Zn8CoRu3Au4 in P-3m1 was studied in ML-r2SCAN, where its interband imaginary permittivity ε″ at 1.5 eV equals 26.5.
ScRh3Ca2 in R-3m was studied in ML-r2SCAN, where its interband imaginary permittivity ε″ at 1.5 eV equals 27.2.
Within ML-r2SCAN, TiPt2Ir3 in Cmmm is found to have an interband imaginary permittivity ε″ at 1.5 eV of 43.9.
Within ML-r2SCAN, Mn2VGaCoRh in C2 is found to have an interband imaginary permittivity ε″ at 1.5 eV of 30.6.
Within ML-r2SCAN, Ir5Ni4Ga21Sr6 in P-4m2 is found to have an interband imaginary permittivity ε″ at 1.5 eV of 25.6.
Within ML-r2SCAN, SnAu14Sb in I4mm is found to have an interband imaginary permittivity ε″ at 1.5 eV of 24.0.
Sn3Ni7La2 in P2/m was studied in ML-r2SCAN, where its interband imaginary permittivity ε″ at 1.5 eV equals 19.9.
Mg3Zr2Ni4Pt2 in P4/nmm was studied in ML-r2SCAN, where its interband imaginary permittivity ε″ at 1.5 eV equals 27.6.
Within ML-r2SCAN+rVV10, ScLa5Se4 in C2/m is found to have an interband imaginary permittivity ε″ at 1.5 eV of 11.4.
Li5W2Ti5 in C2/m was studied in ML-r2SCAN, where its interband imaginary permittivity ε″ at 1.5 eV equals 27.5.
Within ML-r2SCAN, CuAlNbTi in P3m1 is found to have an interband imaginary permittivity ε″ at 1.5 eV of 29.3.
ScNi2RhB in P4/mmm was studied in ML-r2SCAN, where its interband imaginary permittivity ε″ at 1.5 eV equals 22.8.
Al2Ti4BN in P-3m1 was studied in ML-r2SCAN, where its interband imaginary permittivity ε″ at 1.5 eV equals 20.8.
Within ML-r2SCAN, Ba3CaCu8 in R3m is found to have an interband imaginary permittivity ε″ at 1.5 eV of 17.1.
Zn4Ag3F12 in Im-3 was studied in ML-r2SCAN, where its interband imaginary permittivity ε″ at 1.5 eV equals 0.196.
AlCu5Au6 in Immm was studied in ML-r2SCAN, where its interband imaginary permittivity ε″ at 1.5 eV equals 3.13.
Within ML-r2SCAN, Ca3La3Y4In2Sn14 in Cmmm is found to have an interband imaginary permittivity ε″ at 1.5 eV of 25.4.
Within ML-r2SCAN, La6Ag2Zn in P-3m1 is found to have an interband imaginary permittivity ε″ at 1.5 eV of 29.2.
Within ML-r2SCAN, Mg2MnFe2 in Immm is found to have an interband imaginary permittivity ε″ at 1.5 eV of 24.3.
Within ML-r2SCAN, SnV6La12 in R-3 is found to have an interband imaginary permittivity ε″ at 1.5 eV of 33.7.
Al4Sc7Mg4La in C2 was studied in ML-r2SCAN, where its interband imaginary permittivity ε″ at 1.5 eV equals 28.6.
Rh3Sc in Imm2 was studied in ML-r2SCAN, where its interband imaginary permittivity ε″ at 1.5 eV equals 41.0.
Within ML-r2SCAN, V2CoRh2BeZn2 in P2/m is found to have an interband imaginary permittivity ε″ at 1.5 eV of 35.8.
IrCoScB2 in I-4m2 was studied in ML-r2SCAN, where its interband imaginary permittivity ε″ at 1.5 eV equals 19.9.